crystal  symmetry  method  energy of the lowest plasmon mode [eV]
Ba2Ca2Zn4In14Ni  I4/mmm  ML-r2SCAN  11.1